Surrogate-model predictions

surrogate r²SCAN+rVV10 run on Fm-3m PbTe(100) deposited on I4/mcm RbN3(001) finished: ideal work of separation (W_sep) = 0.4 J/m^2
surrogate r²SCAN+rVV10 run on Fm-3m CeO2(110) deposited on Pbam Ca2SnO4(101) finished: ideal work of separation (W_sep) = 1.5 J/m^2